A fitted model's guesses for real and hypothetical materials (not calculations)

[ML-r²SCAN shifted to the HSE06 gap] AgNO3 (space group R3m): 589 nm birefringence = 0.41
[ML-DFT-r2SCAN] Ba7Sr2Zr2FeCo2 (space group Immm): Debye characteristic temperature = 129 K
[ML-r²SCAN+rVV10 shifted to the HSE06 gap] C10H12F2O2Se (space group P2_1): long-wavelength index of refraction = 1.70
[ML-DFT-r2SCAN] manganese copper zinc fluoride (MnCu8Zn3F3) (space group Pnnm): DOS(E_F) = 0.227 per eV per atom